Compound & Functional & Remark & ε(0) \\
\hline
amorphous SiO₂-ZnO-B₂O₃ (30.1 mol% ZnO and 3.6 mol% B₂O₃, balance SiO₂) & ML-r²SCAN & a learned potential made the glass & 5.52 \\